Values estimated by a neural network (not simulated directly):

| Formula | Space group | System | Functional | Valence band maximum below the vacuum level [eV] |
|---|---|---|---|---|
| CuZnSiTe3(100) surface | P2_1 | - | ML-r2SCAN meta-GGA | 5.02 |
| K2CdAu4S4 | Ibam | (021) surface | ML-r2SCAN meta-GGA | 4.85 |
| K2Sc2NpSe6 (potassium scandium neptunium selenide) | C2/m | (20-1) face | ML-r2SCAN+rVV10 | 4.20 |
| ZnPb(BO3)2 | R-3 | (0001) surface | ML-r2SCAN meta-GGA | 6.70 |